Estimates from a network trained on simulations:

Crystal  Space group  Case  Method  Remark  Result
SrPd6B6  Ibam  -  ML-r2SCAN  -  volume-normalized absorption cross section of a small nanosphere in water (400–700 nm) 17.6 μm²/μm³
SbI2Cl  P-1  -  ML-r²SCAN shifted to the HSE06 gap  -  long-wavelength refractive index 2.39
WRhPd2  Amm2  -  ML-r2SCAN  -  elastic anisotropy (universal index) 0.50
Cs5AuO2Te  P4/mmm  -  ML-r²SCAN+rVV10  -  ρ 5.06 g/cm³
Sr4PdO6  R-3c  -  ML-r2SCAN  -  TD derived from the average phonon frequency 534 K
Cr3AlB4  Pmmm  -  ML-r2SCAN  -  vibrational contribution to the free energy at 200 K 83.3 meV atom⁻¹
Ba2VF4  P21/c  -  ML-r²SCAN+U shifted to the HSE06 gap  -  birefringence at a wavelength of 589 nm 0.074
ScNbAs  Pnma  -  ML-r2SCAN  -  vibrational contribution to the free energy at 298 K -5 meV atom⁻¹
Rb3Sc2(PO4)3  P21/c  -  ML-r²SCAN + spin-orbit coupling  -  conduction-band spin-splitting constant α 0.0000 eV Å
KEuPS4  Pnma  -  ML-r2SCAN  -  ρ 3.21 g/cm³
GaAsSb (Sb content 62.5%)–In0.3125Ga0.6875As0.875Sb0.125 heterointerface, strained to InP (001)  -  -  ML-HSE06 + spin-orbit coupling  -  predicted Eg(In0.3125Ga0.6875As0.875Sb0.125) 0.502 eV
Mg18TlIn3Cu6Sn4  Amm2  -  ML-r2SCAN  -  product of resistivity and electron mean free path along the most favourable axis 16.4 ×10⁻¹⁶ Ω m²
La3Y7Ge4  C2/m  -  ML-r2SCAN  -  CIELAB lightness L* 74.7
Ta2CdHg2SeO11  P1  -  ML-r2SCAN  -  density of states effective mass for electrons 0.44 m_e
Fe3Co6Cu2Pd  P4/mmm  -  ML-r2SCAN  probably metallic, and in good metals electrons carry most of the heat  glass limit of κ_lat 1.27 W/(m K)
AlInGeSe4  I-4  absolute temperature 300 K  ML-r²SCAN+rVV10  -  percent of heat-carrying phonon scattering due to four-phonon processes 12.2
Ia-3 Gd2O3(110)/Pmc21 AlGaN2(010) [wurtzite (10-10)]  -  -  ML-r²SCAN+rVV10  -  interface dipole potential -2.17 eV
SnOF2  Pca21  (010) face  ML-r²SCAN+rVV10  -  predicted surface electronic gap 2.84 eV
Rb2FeIS6  P4/nmm  -  ML-r²SCAN+U  -  energy difference from the first conduction band to the next with the same spin 0.01 eV
Mn4GeBi  P4/nmm  -  ML-r2SCAN  -  cohesive energy 3.25 eV atom⁻¹
Ba2CuMoO6  Fm-3m  -  ML-r2SCAN  -  ionic contribution to the dielectric constant 28.8
CsErSn3O6  R-3m  -  ML-r2SCAN  -  vibrational contribution to the free energy at 298 K 10 meV atom⁻¹
K2TeS4  C2/m  absolute temperature 300 K  ML-r²SCAN+rVV10  -  median phonon scattering time for heat-carrying modes 5.1 ps
P-3m1 Sb2Te(0001) on Fm-3m MgS(100)  -  -  ML-r²SCAN+rVV10  -  shortest interatomic distance across the interface 3.32 Å
Bi6NiSi2S14  P3  -  ML-r2SCAN  -  phonon cut-off frequency ν_max 581 cm⁻¹
In0.3125Ga0.6875As0.75Sb0.25–In0.5625Al0.4375As0.875Sb0.125 heterointerface, strained to InAs (001)  -  -  ML-HSE06 + spin-orbit coupling  -  predicted Eg(In0.5625Al0.4375As0.875Sb0.125) 0.83 eV
ZrSc3Si3P4Ru7Rh2  P-4m2  -  ML-r2SCAN  -  volume scaling exponent of the magnetic moment 3.10
Sr2Rh4SnGe3  P-4m2  -  ML-r2SCAN  -  imaginary part of the interband dielectric function at 1.25 eV 29.3
Ca3Ti4Ta2  C2/m  -  ML-r2SCAN  -  electronic density of states N(EF) with SO coupling 0.83 per eV per atom
Pm-3m Ni3Ge(100)/R-3 La4Ti3O12(0001)  -  -  ML-r²SCAN+rVV10  -  shortest interatomic distance across the interface 2.01 Å
CsKLi2I4  P2/m  -  ML-r²SCAN + spin-orbit coupling  -  valence-band spin-splitting coefficient α 0.0000 eV Å
Li2Tl2SiTe4  Fmm2  -  ML-HSE06  -  predicted direct gap Eg^dir 1.38 eV